* UPd₆Cu [P4/mmm]: ML-r²SCAN predicted Eg 0.0 eV
* AgAlGeTe₄ [I4̄]: ML-r2SCAN and r2SCAN+rVV10 static dielectric constant 12
* melt-quenched amorphous ZrO₂-HfO₂-La₂O₃ (28.1 mol% HfO₂ and 8.1 mol% La₂O₃, balance ZrO₂): ML-r2SCAN+rVV10 (remark: a learned potential made the glass) mass per unit volume 6.6 g/cm³
* Yb₂Se₃ [Fddd]: ML-r2SCAN+rVV10 plasma energy 0.8 eV
* BiInTe [Pnna], Bi vacancy, in the growth that favours it most: ML-r2SCAN+rVV10 with HSE06 band edges (remark: further charges may be stable) defect formation energy E^f for a mid-gap Fermi level 1.4 eV
* Rb₈At₂Pd₃Br₂₆ [R3̄m]: ML-HSE06 predicted Eg 1.3 eV
* CdZnGe2P4 [I-4]: ML-HSE06 with spin-orbit coupling where it matters, averaged at 300 K, over all directions avg. mh* at the HSE06 level 0.4 m₀
* HfRh₃/AlGaN₂ (0001̄) Schottky contact: ML-r2SCAN with HSE06 band edges (remark: this method failed a lab check) ΦBn 2.0 eV
* ZnSe₂ (100)/BeF₂ (101̄0) heterojunction: ML-r2SCAN+rVV10 with HSE06 band edges hole barrier from ZnSe₂ into BeF₂ 6.2 eV
* Ga₂AsP [P4̄m2], substitutional Si on the Ga site (Si_Ga): ML-r2SCAN with HSE06 band edges (remark: further charges may be stable) E(0/+1) - E_VBM 1.8 eV
* Al2CuAgBi6S13 [Pc], interstitial Cu: ML-r2SCAN+rVV10 with HSE06 band edges (remark: further charges may be stable) E(0/+1) - E_VBM 1.6 eV
* Pd8Te2Se [C2/m]: ML-r²SCAN formation energy per atom -0.2 eV per atom
* AgFeCr₄S₈ [F4̄3m], at 300 K: ML-r²SCAN phonon thermal conductivity of the isotopically pure crystal 9 W/(m K)
* CdS [Fm3̄m], substitutional In on the Cd site (In_Cd): ML-HSE06 (remark: further charges may be stable) E(0/+1) - E_VBM 1.2 eV
* CsTl₃Se₂ [C2/m]: ML-r2SCAN+rVV10 electron effective mass 0.5 m₀
* SbFeSe₃ in bilayer form: ML-r2SCAN+rVV10 (remark: this method failed a lab check) reversible work of separation per unit interface area 0.32 J/m²